## Ag6PdPt2 in P-31m
ML-r2SCAN+rVV10 results
average interband dielectric loss factor ε″ over the 800–2500 nm band: 26.2

## monoclinic Pt<sub>9</sub>NiGa<sub>2</sub>Al in Pc, no. 7
ML-r²SCAN results
average interband dielectric loss factor ε″ over the 800–2500 nm band: 53.9

## Sn2Al3 in Cmcm
ML-r²SCAN results
average interband dielectric loss factor ε″ over the 800–2500 nm band: 91.4

## Hf3ScMn8Nb6Ir10 in R3m
ML-r²SCAN results
average interband dielectric loss factor ε″ over the 800–2500 nm band: 39.1

## hexagonal Al<sub>6</sub>Ni<sub>4</sub>La in P-6m2, no. 187
ML-r²SCAN results
average interband dielectric loss factor ε″ over the 800–2500 nm band: 42.2

## monoclinic Ag<sub>3</sub>SbSe<sub>4</sub> in P2<sub>1</sub>/m, no. 11
ML-r²SCAN results
average interband dielectric loss factor ε″ over the 800–2500 nm band: 7.8

## monoclinic Si<sub>6</sub>Ag<sub>2</sub>SnBiAu<sub>2</sub> in Pm, no. 6
ML-r²SCAN results
average interband dielectric loss factor ε″ over the 800–2500 nm band: 25.5

## orthorhombic Hf<sub>5</sub>Si<sub>2</sub>P<sub>2</sub> in Cmce, no. 64
ML-r²SCAN results
average interband dielectric loss factor ε″ over the 800–2500 nm band: 40.8